Estimates, from a fitted model

For each compound: ML-estimated compression modulus [GPa]; ML-estimated formation enthalpy [eV/atom]; ML-estimated thermal conductivity [W/(cm K)]; ML-estimated atomic volume [Å³]
potassium lithium oxide KLiO 40.6, -1.64, 0.030, 14.94
Tb$_{2}$MoP$_{2}$Pt$_{2}$W$_{3}$ 195, -0.71, 0.10, 17.04
NaAsH$_{4}$C$_{2}$O$_{6}$ 25.4, -1.17, 0.014, 10.80
titanium chromium nickel oxide Ti$_{3}$CrNiO 185, -1.13, 0.035, 12.72
holmium cobalt germanide Ho$_{3}$Co$_{3}$Ge 89, -0.47, 0.022, 18.83
Cu$_{0.96}$Au$_{0.04}$ intermetallic 145, -0.01, 2.9, 11.99
monoclinic AsNSTe$_{2}$Y$_{4}$ (No. 12) 58, -1.81, 0.019, 25.3
niobium tungsten boride Nb$_{0.86}$W$_{0.14}$B 283, -0.78, 0.60, 11.12